Estimates, from a fitted model

# ML-estimated fundamental gap [eV]; ML-estimated volume per atom [Å³]
Sn0.8Cd0.2O2 is 3.48 11.95
Dy4Se3S4 is 1.57 23.7
PbHg4O3 is 1.61 19.74
Cd4Ho2I3 is 1.33 29.7
CsN2 is 3.58 25.5
CaCu2GeSe4 is 1.82 23.0
InAlS2Te is 2.49 27.2
BeTe2Cd is 2.50 27.3